Estimates, from a fitted model

compound | ML-estimated highest phonon frequency [cm⁻¹]
Ba₂ScFeO₅ (barium scandium iron oxide): 720
Ba2BeAsN: 910
Ti₂CN₄: 2000
Ge2H2O3 (R-3): 2100
AlVO₄ (aluminum vanadium oxide): 1000
MnGa₂Ti₁₆C₄S₄N₄: 620
In₂₂Cu₂Te₉S₁₆: 290
Mg₂Nb₁.₈₁P₀.₁₉O₇: 960
TaCoO₄ (tantalum cobalt oxide): 880
Li₃PSe₃: 470
Cu₀.₂₅Pd₀.₇₅Se₂Cl: 320
Cs₀.₉₅Rb₀.₀₅Cl (cesium rubidium chloride): 110
Pb0.78Sn0.22Se: 49
PF₃: 910
Y2Ga4O9: 760
ZnGeSb₂: 240